Estimated by a model fitted to DFT

formula, method, remark, result
Cu3Au (100) on MgAg (100), ML-r2SCAN+rVV10, -, work of separation per unit area 2.5 J m-2
Sr2TiO4 (110) on SrAs (10-10), ML-r2SCAN+rVV10, -, work of separation per unit area 1.2 J m-2
YSi (010) on hexagonal La (0001), ML-r2SCAN+rVV10, -, work of separation per unit area 1.8 J m-2
Im-3m Cs(111) on R-3m KLuS2(10-14), ML-r2SCAN+rVV10, this method failed a lab check: work of separation, work of separation per unit area 0.3 J m-2
Mo2GaC (10-10) on hexagonal Si3N4 (11-20), ML-r2SCAN+rVV10, this method failed a lab check: work of separation, work of separation per unit area 3.3 J m-2
AgAlTe2 (110) on GaO2H (100), ML-r2SCAN+rVV10, -, work of separation per unit area 0.6 J m-2
Tl(0001) on WSi2(101) (molybdenum disilicide structure), ML-r2SCAN+rVV10, "this method has passed no lab check, and failed one on pairs that react", interface separation energy 1.4 J m-2
TaAs (001) on TmN (100), ML-r2SCAN+rVV10, this method failed a lab check: work of separation, work of separation per unit area 4.6 J m-2
V(110) on TiC(110) (rock salt structure), ML-r2SCAN+rVV10, "this method has passed no lab check, and failed one on pairs that react", interface separation energy 5.7 J m-2
MgAg (100) on Sn (100), ML-r2SCAN+rVV10, -, work of separation per unit area 1.4 J m-2
CoSi (100) on CuAl2 (211), ML-r2SCAN+rVV10, -, work of separation per unit area 3 J m-2
Fm-3m Al(110) on Pnma NiSi(001), ML-r2SCAN+rVV10, -, work of separation per unit area 2.4 J m-2
Pr2O2Te (101) on SrCaSi (001), ML-r2SCAN+rVV10, -, work of separation per unit area 0.9 J m-2
MoC (11-20) on Cu2GeS3 (010), ML-r2SCAN+rVV10, this method failed a lab check: work of separation, work of separation per unit area 2.7 J m-2
V (110) on CaSnF6 (11-20), ML-r2SCAN+rVV10, this method failed a lab check: work of separation, work of separation per unit area 2.7 J m-2
ZrNi3 (10-10) on Pr (0001), ML-r2SCAN+rVV10, -, work of separation per unit area 3.2 J m-2
VIr3 (110) on Ca3WO6 (010), ML-r2SCAN+rVV10, this method failed a lab check: work of separation, work of separation per unit area 2.6 J m-2
Ni (100) on Ta5Ge3 (110), ML-r2SCAN+rVV10, -, work of separation per unit area 5.1 J m-2
P63/mmc V2AlC(0001) on P63/mmc Zr(0001), ML-r2SCAN+rVV10, -, work of separation per unit area 4.4 J m-2
Pcca BiGaO3(001) on R-3m Bi2Te3(0001), ML-r2SCAN+rVV10, -, work of separation per unit area 0.3 J m-2
P6/mmm CoSn(20-21) on Fm-3m Ni(111), ML-r2SCAN+rVV10, -, work of separation per unit area 3.2 J m-2
Pnnm Pd2B(110) on I4/mmm TiH2(112), ML-r2SCAN+rVV10, -, work of separation per unit area 2.4 J m-2
I4/mmm Sr2TiO4(110) on F-43m LiZnP(110), ML-r2SCAN+rVV10, -, work of separation per unit area 0.8 J m-2
tetragonal YSi2 (103) on CaGa2As2 (10-14), ML-r2SCAN+rVV10, this method failed a lab check: work of separation, work of separation per unit area 1 J m-2